Estimates, from a fitted model

# ML-estimated bandgap [eV]; ML-estimated volume per atom [Å³]; ML-estimated bulk modulus K [GPa]
In0.6Ga0.4N 1.61 13.68 151
Ag2IFH2O0.3S0.7 2.56 17.79 24.0
NiCoV4O11.52Ge0.48 (P1) 1.49 12.11 116
Na0.95K0.05VO3 2.97 14.16 35.6
Zn0.7Mg0.3Ga2O4 (Fd-3m, #227) 4.69 10.30 193
Zr0.3Ta1.7N3.03O0.12 1.63 11.17 280
Rb2Mn3O4 2.79 15.76 66
Sm2MnGe2S6O 2.29 20.9 67
Pb0.2Sn0.81Se0.19Te0.8 0.10 31.3 41.7
Br2.21Cl0.79CsPb 2.45 37.9 16.3
Rb1.56Ni0.8Ti7.2O16 2.52 12.36 138
Dy0.94Lu0.06MnO3 1.31 11.61 173
OsBiS0.5O0.5 (P21/c) 0.52 18.15 139
RbSbTeSe 0.85 35.2 19.3
Ni0.05Rh0.95I3 1.03 32.8 19.7
Bi2S1.7O0.3IBr 1.55 27.8 26.7